| Crystal | Symmetry | Theory | Plasmonic quality −ε1/ε2 at 633 nm |
|---|---|---|---|
| orthorhombic Ca2AuZn | Amm2 | ML-r²SCAN | 1.3 |